Source of all values: a machine-learned model estimating the named method's output, not calculations or measurements. Some random noise has been added.

The relaxed adhesion energy (work per area to split the interface, minimized over which surface keeps the impurity) for the Ti (0001)/ScN (001) interface with C at 0.90 monolayer coverage (remark: not checked against measurements), according to ML-r2SCAN, is 2.2 J m⁻².
With the ML-r2SCAN functional, the interfacial work of separation for the interface between Bi (0001) and YOF (0001) containing B at 1.57 monolayer coverage (remark: not checked against measurements) works out to 0.1 J m⁻².
Q: What is the ML-r2SCAN relaxed work of separation (impurity left on the energetically preferred surface) for Co (0001) in contact with rutile-structured TiO$_2$ (100) across an interface containing N at a dose of 1.4e15 cm^-2 (remark: not checked against measurements)? A: 0.0 J m⁻².
As for Cr (110) on Ta$_2$C (01$\bar{1}$2) with a sheet density of 4.4e14 Ti atoms per cm² where the two meet (remark: this method has passed no lab check, and failed one on pairs that react), the interfacial work of separation (both surfaces relaxed, impurity retained by the one that binds it more strongly) with ML-r²SCAN+rVV10 comes out at about 3.83 J m⁻².
The predicted interfacial work of separation (both surfaces relaxed, impurity retained by the one that binds it more strongly) for an overlayer of TiN (001) on C49-structured TiSi$_2$ (111) with H at 0.07 monolayer coverage at the buried interface (remark: this method has passed no lab check, and failed one on pairs that react), using ML-r²SCAN+rVV10, is 1.5 J m⁻².
The ML-r²SCAN+rVV10 result for the film-substrate work of separation (including relaxation, with the impurity remaining on the surface where it is more stable) of the Mo (110)/La$_2$O$_3$ (0001) stack with Al at 0.80 monolayer coverage between the layers (remark: this method failed a lab check: a work of adhesion's change between two substrates) is 1.58 J m⁻².
The ML-r2SCAN data give the relaxed work of adhesion for a film of Cu (001) on Ti-terminated TiB$_2$ (0001) with 1.4e15 atoms/cm² of O at the interface (remark: not checked against measurements) as 0.96 J m⁻².
Entry for Pd (001) on Pd-terminated PdCoO$_2$ (0001) with 9.7e14 N atoms per square centimetre between them (remark: not checked against measurements): ML-r2SCAN relaxed work of adhesion = 2.24 J m⁻².
We consider Mo (110) in contact with V-terminated V$_3$Si (001) across an interface containing F at an areal density of 13.8 nm^-2 (remark: not checked against measurements), for which the ML-r2SCAN work of separation (relaxed separated slabs minus the joined interface, per unit area, with the impurity on its preferred side) is 0.8 J m⁻².
Q: What is the ML-r2SCAN relaxed film-substrate work of separation for the Cu (111)/BaO-terminated BaZrO$_3$ (001) interface with B at 1/4 monolayer coverage (remark: not checked against measurements)? A: 1.8 J m⁻².
With ML-r2SCAN, the relaxed separation work for the In (101)/tungsten carbide-structured TaN (10$\bar{1}$0) junction incorporating 8.9 atoms/nm² of N (remark: not checked against measurements) is about 0.52 J m⁻².
With exchange and correlation described by ML-r²SCAN+rVV10, the work of separation (relaxed, with the impurity staying on whichever surface gives the lower energy) for Sc (0001) bonded to B-terminated ZrB$_2$ (0001) with C at a dose of 1.6e14 cm^-2 in between (remark: this method has passed no lab check, and failed one on pairs that react) is 6.52 J m⁻².
For a system consisting of the Ta (110)/TiAl-terminated Ti$_3$AlN (001) boundary decorated with B at 7.4 atoms per nm² (remark: this method has passed no lab check, and failed one on pairs that react), the ML-r²SCAN+rVV10 relaxed work of separation (impurity left on the energetically preferred surface) is 4.69 J m⁻².
System: Au (001) on Al-terminated Nb$_2$AlC (0001) with 8.0 B atoms per square nanometre trapped beneath the film (remark: not checked against measurements); functional: ML-r2SCAN; work of separation after relaxation: 1.4 J m⁻².
For the CoAl (110)-on-LiAlO$_2$ (100) interface carrying H impurities at 7.3e14 cm⁻² (remark: not checked against measurements), the relaxed work of separation expected from ML-r2SCAN is 0.20 J m⁻².
Result for the Ta (110)/C54-structured TiSi$_2$ (010) junction incorporating 0.62 ML of B (remark: this method has passed no lab check, and failed one on pairs that react), ML-r²SCAN+rVV10 level, interfacial work of separation: 4.6 J m⁻².
For the Fe (110)/Sn-terminated Zr$_2$SnC (0001) boundary decorated with F impurities at 5.8e14 cm⁻² (remark: this method has passed no lab check, and failed one on pairs that react), ML-r²SCAN+rVV10 gives the film-substrate work of separation (including relaxation, with the impurity remaining on the surface where it is more stable) as 1.7 J m⁻².
For a system consisting of the Os (0001)/Ta$_2$C (01$\bar{1}$2) boundary decorated with 1.1e15 atoms/cm² of Cl (remark: this method has passed no lab check, and failed one on pairs that react), the ML-r²SCAN+rVV10 film-substrate work of separation (including relaxation, with the impurity remaining on the surface where it is more stable) is about 0.7 J m⁻².
